Learned estimates of DFT results for real and hypothetical materials (not first-principles results)

Compound; Symmetry; Functional; Predicted E_gap [eV]
trigonal C₁₂H₉I₂N₃Pb; P3m1; ML-HSE06 hybrid DFT; 2.3